Machine-learning estimates, not calculations

ML-HSE06 gives Mn(i) [+1] in InGaAs2 (P-4m2) (ordered zinc-blende) a migration energy of 0.38 eV.
ML-estimated HSE06 gives tin in place of one gallium atom next to a fluorine interstitial in monoclinic Ga2O3 a binding energy associated with Sn_Ga(+1) + F_i(0) → Sn_Ga–F_i(+1) of 0.02 eV.
ML-estimated HSE06 gives substitutional Ti on the Ge site immediately neighbouring Sb at a site normally held by Ge in diamond-cubic Ge (Fd-3m) a binding energy, neutral complex from neutral partners of 0.13 eV.
ML-HSE06 predicts that one Mg atom in place of a host Ge atom and a single Si atom replacing Ge side by side in α-quartz GeO2 (P3121) has a binding energy associated with Mg_Ge(0) + Si_Ge(0) → Mg_Ge–Si_Ge(0) of 0.46 eV.
estimated HSE06 gives substitutional C on the Zn sublattice next to a Si_Zn substitution in zinc-blende ZnS a binding energy (positive if they attract) (C_Zn(+2) + Si_Zn(+2) → C_Zn–Si_Zn(+4)) of -1.13 eV.
surrogate HSE06 predicts that Cu occupying one Zr site paired with substitutional Ag on the Zr site at nearest-neighbour distance in monoclinic ZrO2 has an equilibrium binding energy at the conduction band's bottom of -1.12 eV.
ML-r2SCAN gives Pd atom at an interstitial site in the +1 charge state in Al2O3 (θ-phase) a migration barrier of 0.37 eV.
ML-estimated HSE06 gives Si substituting for Zn beside substitutional C on the Zn sublattice in zinc-blende ZnTe (remark: shallow levels aren't counted) a transition level above valence band (0/-2) of 1.85 eV.
ML-predicted HSE06 predicts that a single Ga atom replacing As next to interstitial Co in zinc-blende GaAs (F-43m) has a stabilization energy of the pair in Ga_As(-2) + Co_i(+1) → Ga_As–Co_i(-1) of 1.02 eV.
ML-estimated HSE06 gives the Al_Si-Sr_Si pair in α-quartz SiO2 a binding energy, neutral complex from neutral partners of 1.96 eV.
ML-estimated HSE06 predicts that the In_Hf-C_i pair in Hf0.5Zr0.5O2 in hafnia's polar orthorhombic form, with Hf and Zr in alternate (001) planes (remark: shallow levels aren't counted) has a position of the 0/-1 level above the VBM of 3.33 eV.
surrogate DFT-HSE06 predicts that the gallium self-interstitial paired with vanadium in an interstitial position in wurtzite gallium nitride has a pairing energy for Gaᵢ³⁺ + vanadiumᵢ²⁺ -> (Gaᵢ-vanadiumᵢ)⁵⁺ (positive = bound) of -1.67 eV.
ML-predicted r2SCAN predicts that Ge migration by the vacancy mechanism in BAs (F-43m) (zinc-blende, on B's site, paired with a vacancy of B, charge 0) has a migration enthalpy of 3.82 eV.
ML-estimated HSE06 predicts that the Fe_Y substitutional defect with substitutional Sn on the Y site as its nearest neighbour in cubic Y2O3 (Ia-3) (remark: shallow levels aren't counted) has a location of ε(+1/0) above the valence band edge of 2.8 eV.
ML-predicted HSE06 predicts that a Hf_Sc substitution next to an extra, interstitial Cl atom in bixbyite Sc2O3 (remark: shallow levels aren't counted) has a transition level below conduction band (+3/+2) of 5.6 eV.
surrogate HSE06 predicts that Ga substituting for S paired with an extra H atom between lattice sites at nearest-neighbour distance in bulk 2H-WS2 has a binding energy evaluated at the valence band's top of 0.63 eV.
surrogate HSE06 predicts that the La interstitial carrying total charge +1 in SiGe, ordered as zinc blende (the real alloy is random) has a hopping barrier for long-range diffusion of 1.65 eV.
surrogate HSE06 predicts that a Sc_Hf substitution beside iron in place of one hafnium atom in monoclinic HfO2 (P21/c) has a stabilization energy of the pair in Fe_Hf(-1) + Sc_Hf(-1) → Fe_Hf–Sc_Hf(-2) of -0.17 eV.
ML-HSE06 gives Nb occupying one Si site and the Si vacancy on neighbouring sites in β-Si3N4 (remark: shallow levels aren't counted) a transition level above valence band (0/-1) of 1.14 eV.
ML-HSE06 predicts that Al_int^0 in C (Fd-3m) (diamond-cubic) has a rate-limiting migration barrier of 1.53 eV.
estimated HSE06 gives a single Au atom replacing Si and Cl at an interstitial site side by side in silicon (remark: shallow levels aren't counted) a charge transition level (+2/+1) below the conduction band minimum of 1.13 eV.
ML-estimated HSE06 gives B on Sn's site next to a vacancy of Sn in rutile SnO2 (remark: shallow levels aren't counted) a transition level above valence band (0/-1) of 1.46 eV.
surrogate HSE06 predicts that N on interstitial sites in charge state +1 in zinc-blende AlAs has an energy barrier for diffusion (excluding formation) of 1.63 eV.
ML-predicted HSE06 predicts that a nearest-neighbor pair of S on the Se site and Mn in place of one W atom in bulk 2H-WSe2 (remark: shallow levels aren't counted) has a +1/0 charge-state transition energy above the VBM of 0.48 eV.
ML-predicted HSE06 gives vanadium incorporated on the silicon sublattice next to aluminum incorporated on the carbon sublattice in 4H-SiC (#186) an Eb (neutral pair from neutral constituents, positive means attraction) of 1.46 eV.
estimated HSE06 predicts that interstitial W diffusion in YOF (R-3m) (rhombohedral, charge +2) has a long-range migration barrier of 1.71 eV.
ML-HSE06 gives a complex of the Ga monovacancy and Ca substituting for Ga at nearest-neighbour separation in crystalline InGaZnO4, with Ga and Zn ordered in rows a neutral-state association energy of 1.61 eV.
ML-HSE06 predicts that the nearest-neighbour pair of Mn substituting for Al and the Ta-on-Al substitution in wurtzite AlN has a complex binding energy, Mn_Al(-1) + Ta_Al(-1) → Mn_Al–Ta_Al(-2) of 0.42 eV.
ML-r2SCAN predicts that the +2 state of interstitially diffusing Sr in hexagonal La2O3 has an energy barrier for diffusion (excluding formation) of 1.44 eV.
surrogate HSE06 gives the -2 state of the Re_Zn–V_Zn complex in wurtzite ZnO a migration barrier of 1.54 eV.
ML-HSE06 predicts that Sc occupying one In site directly beside O at a site normally held by In in bixbyite In2O3 (Ia-3) has a charge-conserving binding energy for O_In(+2) + Sc_In(0) → O_In–Sc_In(+2) of 0.48 eV.
surrogate HSE06 predicts that the Li-on-Zr substitution immediately neighbouring Br at a site normally held by O in ZrSiO4 (I41/amd) has a neutral complex dissociation energy of 7.06 eV.